A fitted model's guesses for known or invented materials (not simulated directly)

ML-r2SCAN meta-GGA gives orthorhombic Mg4LuGdSr4Sb2O16 (space group No. 46) an effective mass of electrons of 0.5 m₀.
ML-r²SCAN+rVV10 predicts that trigonal YSrRbCl6 (space group No. 163) has an effective mass of electrons of 7 m₀.
ML-r²SCAN+rVV10 predicts that monoclinic AgC4Cu4N3O2 (space group No. 15) has an effective mass of electrons of 1.0 m₀.
ML-r2SCAN meta-GGA predicts that orthorhombic GaDy4SbS9 (space group No. 41) has an effective mass of electrons of 2.6 m₀.
ML-r2SCAN meta-GGA gives Sc2Ga2Hf5O16 (space group C2/m) an effective mass of electrons of 1.7 m₀.
ML-r²SCAN+rVV10 gives trigonal Zr2US6 (space group No. 162) an effective mass of electrons of 6 m₀.
ML-r²SCAN+rVV10 predicts that Y3Te2AsS (space group C2/m) has an effective mass of electrons of 0.4 m₀.
ML-r2SCAN meta-GGA predicts that cubic BiRbFr2F6 (space group No. 225) has an effective mass of electrons of 1.4 m₀.
ML-r2SCAN meta-GGA gives hexagonal Er2TeS2 (space group No. 187) an effective mass of electrons of 0.5 m₀.
ML-r²SCAN+rVV10 gives tetragonal AlHg2KSe4 (space group No. 121) an effective mass of electrons of 0.16 m₀.
ML-r2SCAN meta-GGA predicts that triclinic KTeO2Br (space group No. 2) has an effective mass of electrons of 1.2 m₀.
ML-r2SCAN meta-GGA gives monoclinic Bi2Ca4O9 (space group No. 14) an effective mass of electrons of 0.6 m₀.
ML-r²SCAN+rVV10 gives trigonal Nb3SeI3Br4 (space group No. 156) an effective mass of electrons of 2.4 m₀.
ML-r²SCAN+rVV10 predicts that cubic Te49H26 (space group No. 203) has an effective mass of electrons of 0.8 m₀.
ML-r2SCAN meta-GGA predicts that monoclinic Ag2CaGeF8 (space group No. 10) has an effective mass of electrons of 0.6 m₀.
ML-r²SCAN+U predicts that orthorhombic Mn3Zn2O8 (space group No. 31) has an effective mass of electrons of 1.7 m₀.
ML-r2SCAN meta-GGA gives hexagonal CuRa4AsS3 (space group No. 194) an effective mass of electrons of 0.5 m₀.
ML-r²SCAN+rVV10 predicts that C6H6ClNO2 (space group P21/m) has an effective mass of electrons of 5 m₀.
ML-r²SCAN+U+rVV10 gives triclinic WBrCl3 (space group No. 2) an effective mass of electrons of 6 m₀.
ML-r2SCAN meta-GGA gives trigonal SbGeTlH6 (space group No. 149) an effective mass of electrons of 0.4 m₀.
ML-r²SCAN+rVV10 predicts that orthorhombic LuLiFr2Cl6 (space group No. 29) has an effective mass of electrons of 1.0 m₀.
ML-r2SCAN meta-GGA gives orthorhombic Sn8Ge7WF48 (space group No. 69) an effective mass of electrons of 7 m₀.
ML-r2SCAN meta-GGA predicts that rhombohedral AlSbO3 (space group No. 148) has an effective mass of electrons of 1.2 m₀.
ML-r²SCAN+rVV10 predicts that triclinic PbHg3O4 (space group No. 1) has an effective mass of electrons of 0.8 m₀.
ML-r²SCAN+rVV10 gives CsLi2LaSb2 (space group P-3m1) an effective mass of electrons of 0.6 m₀.
ML-r2SCAN meta-GGA gives cubic CdLu2O4 (space group No. 227) an effective mass of electrons of 0.4 m₀.
ML-r²SCAN+rVV10 predicts that trigonal TcAgKCl6 (space group No. 163) has an effective mass of electrons of 14 m₀.
ML-r2SCAN meta-GGA gives Na4RhOsO6 (space group C2) an effective mass of electrons of 9 m₀.
ML-r2SCAN meta-GGA gives orthorhombic bismuth metasilicate (space group No. 36) an effective mass of electrons of 0.5 m₀.
ML-r²SCAN+rVV10 gives orthorhombic GaK3P2 (space group No. 72) an effective mass of electrons of 0.3 m₀.
ML-r²SCAN+U+rVV10 predicts that Ba2Co2F11 (space group P32) has an effective mass of electrons of 43 m₀.
ML-r2SCAN meta-GGA gives Sm3Ge6N11 (space group P4bm) an effective mass of electrons of 0.8 m₀.